BaMgTe2 (101) (Pnma), from the bulk band edges by ML-HSE06 → ionization potential (IP) 4.90 eV
Sr2TeS4 (I4/m), (100) surface, from the bulk band edges by ML-r2SCAN+rVV10 → ionization potential (IP) 5.12 eV